ML-DFT (r2SCAN) predicts that La2Co2C3 [C2/m] has a longitudinal sound velocity of 5.27 km/s.

ML-DFT (r2SCAN) gives Au₂DyGa₃Ti₃ [P4] a longitudinal sound velocity of 4.55 km/s.

ML-DFT (r2SCAN) predicts that Co₄MnY₅ [P-6] has a longitudinal sound velocity of 4.24 km/s.

ML-r2SCAN+rVV10 gives SSeTi [P3m1] a longitudinal sound velocity of 4.14 km/s.

ML-DFT (r2SCAN) predicts that Cu₄S₄Ta [I4/m] has a longitudinal sound velocity of 4.35 km/s.

ML-DFT (r2SCAN) predicts that Ag₂BaF₂S₂Sr [P4mm] has a longitudinal sound velocity of 4.19 km/s.

ML-DFT (r2SCAN) predicts that Ba2Ag3ZnSn4 [P-4m2] has a longitudinal sound velocity of 3.36 km/s.

ML-DFT (r2SCAN) predicts that AcCu₄Ga [F-43m] has a longitudinal sound velocity of 3.89 km/s.

ML-DFT (r2SCAN) gives La2AlSbPd [P4/mbm] a longitudinal sound velocity of 4.06 km/s.

ML-DFT (r2SCAN) gives CaCo₂Si₂ [I4/mmm] a longitudinal sound velocity of 7.01 km/s.

ML-DFT (r2SCAN) gives Ti5V3Sb4As2 [C222] a longitudinal sound velocity of 5.36 km/s.

ML-DFT (r2SCAN) gives AlCa₄Cu₃ [Pmm2] a longitudinal sound velocity of 4.30 km/s.

ML-DFT (r2SCAN) gives C₂CaO₆Sr [P2₁/m] a longitudinal sound velocity of 5.97 km/s.

ML-DFT (r2SCAN) gives Sr2Pd4Ga3Al [P-4m2] a longitudinal sound velocity of 4.04 km/s.

ML-DFT (r2SCAN) gives antiperovskite CuNNi₃ a longitudinal sound velocity of 6.20 km/s.

ML-r2SCAN+rVV10 gives LaInGeS4 [P21] a longitudinal sound velocity of 3.36 km/s.